These notes report only estimates from a machine-learned model of what the named methods would give, not calculations or measurements. Some random noise has been added.

Evaluating the neutral-pair binding energy for a defect pair in LaAlO3 (R-3c) with Ni at a site normally held by La next to Ti substituting for Al with ML-HSE06 gives about 1.4 eV.
The ML-HSE06 number for the association energy (energy released on pairing, with all species neutral) of an extra Nb atom between lattice sites with Bi at a site normally held by S as its nearest neighbour in bulk 2H-WS2 is 1.2 eV.
For the Bi(0001)/rock salt-type VC(001) junction incorporating a sheet density of 8.8e14 B atoms per cm² (remark: this method has passed no lab check, and failed one on pairs that react), ML-r2SCAN+rVV10 gives the relaxed work of adhesion as about 0.86 J/m².
The ML-HSE06 value of the binding energy (cost of moving the two defects far apart, all species neutral) for a single Mg atom replacing Ge next to one O atom in an interstitial position in SiGe (F-43m) is 1.5 eV.
